Estimates, from a fitted model

# ML-estimated C_11 [GPa]; ML-estimated volume per atom [Å³ per atom]; ML-estimated thermal conductivity [W/(m K)]; ML-estimated Debye θ [kelvin]
SrMn(CO3)2, 170 11.9 2.85 441
MgFe$_{2}$, 160 14.2 21.2 409
YCo$_{2}$B$_{2}$C (I4/mmm, tetragonal), 310 10.9 25.8 533
Hf0.9016Si0.0184Se, 190 19.9 3.82 290
PtRb$_{0.01}$Ag$_{0.99}$F$_{5}$ (P4/n, tetragonal), 46 14.5 0.96 171
SiB$_{2}$, 330 10.4 63 1032
Sc$_{6}$As$_{2}$S$_{7}$, 150 20 4.20 393
Y$_{5}$Al$_{2}$Ge, 110 26 1.84 294